A fitted model's guesses for real and hypothetical materials (not calculations).

Q: What does ML-r²SCAN give for the (100) surface of cubic Zr6TiN8 in Fm-3m?
A: The H adsorption energy (r2SCAN) is -0.5 eV.

Q: What does ML-r²SCAN give for monoclinic Ta3Bi8Y4SbO28 in P2/m?
A: The ε_inf is 5.4.

Task: estimate the ML-r²SCAN+rVV10 result for amorphous C72H28 at 2.759 g/cm³ (remark: a learned potential made the glass).
Answer: formation energy 0.4 eV atom⁻¹

Q: What does ML-r²SCAN+U give for monoclinic SnTiMgHO5 in C2/m?
A: The estimated bandgap energy is 2.6 eV.